Hg0.4375Zn0.5625Te/InSb on ZnTe(001) | ML-HSE06 + spin-orbit coupling (remark: this method failed a lab check) | electron barrier from the first layer into the second -0.10 eV
Rb2Cd3Hg2Cl5F7 [P2_1/m, no. 11] | ML-r2SCAN+rVV10 | predicted band gap 2.60 eV